Estimated by a model fitted to DFT

crystal; functional; remark; ideal work of separation [J/m^2]
film of orthorhombic PtO2(100) on cubic BaSe(100); ML-r2SCAN+rVV10; -; 1.42
P21/c HfO2(10-1) on P4mm BaTiO3(100); ML-r2SCAN+rVV10; -; 1.59
film of tetragonal Co2B(101) on orthorhombic SrHfO3(001); ML-r2SCAN+rVV10; this method failed a lab check: work of separation; 1.67
film of hexagonal Cd(0001) on cubic BaTe(100); ML-r2SCAN+rVV10; this method failed a lab check: work of separation; 0.57
film of hexagonal TaS2(0001) on hexagonal YCu5(0001); ML-r2SCAN+rVV10; -; 2.22
film of rhombohedral Ti8C5(0001) on fcc Au(111); ML-r2SCAN+rVV10; -; 4.17
film of fcc Ag(111) on B2 YAg(110); ML-r2SCAN+rVV10; -; 2.27
film of β-Ta2N(10-10) on kagome CoSn(10-10); ML-r2SCAN+rVV10; -; 3.26
Pm-3m TmMg(100) on Pnma SrCaGe(100); ML-r2SCAN+rVV10; this method failed a lab check: work of separation; 1.28
film of cubic PdCu3(100) on tetragonal Ta2B(001); ML-r2SCAN+rVV10; -; 4.68
Fm-3m VH2(110) on P63/mmc Ti(10-11); ML-r2SCAN+rVV10; -; 3.87
film of orthorhombic ZrGe2(021) on orthorhombic LaRh(010); ML-r2SCAN+rVV10; -; 2.04
film of cubic ThN(111) on rhombohedral BaSnF6(11-20); ML-r2SCAN+rVV10; this method failed a lab check: work of separation; 3.77
film of trigonal Ta2C(01-11) on orthorhombic Nb2C(201); ML-r2SCAN+rVV10; -; 3.9
P6/mmm ScB2(11-20) on Fm-3m Ca(111); ML-r2SCAN+rVV10; -; 2.15
film of orthorhombic YSi(111) on trigonal Co2AlSi2(0001); ML-r2SCAN+rVV10; -; 2.56
film of CsCl-type LiTl(100) on fluorite-type PrH2(111); ML-r2SCAN+rVV10; -; 1.16
film of trigonal Ag2F(10-10) on zinc-blende ZnTe(110); ML-r2SCAN+rVV10; this method failed a lab check: work of separation; 0.77
film of tetragonal CuGaSe2(101) on monoclinic Sr2B2O5(100); ML-r2SCAN+rVV10; -; 1.08
film of rock-salt HoS(100) on trigonal Pr2O3(0001); ML-r2SCAN+rVV10; this method failed a lab check: work of separation; 1.14
film of cubic CoSi2(111) on γ′-Cu3Al(001); ML-r2SCAN+rVV10; -; 2.64
film of antifluorite Rh2P(110) on CsCl-type TbZn(110); ML-r2SCAN+rVV10; -; 3.27
film of tetragonal Zr9S2(101) on tetragonal BaTiO3(210); ML-r2SCAN+rVV10; this method failed a lab check: work of separation; 2.53
I4/mmm K2UO4(001) on Pnnm OsP2(010); ML-r2SCAN+rVV10; -; 0.34
film of tetragonal Ti5Si4(101) on cubic Rb2O(110); ML-r2SCAN+rVV10; this method failed a lab check: work of separation; 1.34
film of tetragonal MoO2(001) on tetragonal HfH2(112); ML-r2SCAN+rVV10; -; 2.95
film of antiperovskite Ti3InN(111) on orthorhombic YGe3(001); ML-r2SCAN+rVV10; -; 2.74
film of monoclinic CuAl(11-2) on fcc Pb(110); ML-r2SCAN+rVV10; -; 1.5
film of anti-ThCr2Si2-type Gd2BiO2(101) on cubic Cs2PtCl6(110); ML-r2SCAN+rVV10; this method failed a lab check: work of separation; 1.08
film of cubic LuRh2(100) on cubic Ca(110); ML-r2SCAN+rVV10; -; 2.71
Cmcm TaB(010) on Cmcm CaTi2O4(021); ML-r2SCAN+rVV10; -; 3.86
P4/mmm FePt(101) on I4/mmm Sr3Ti2O7(001); ML-r2SCAN+rVV10; this method failed a lab check: work of separation; 0.79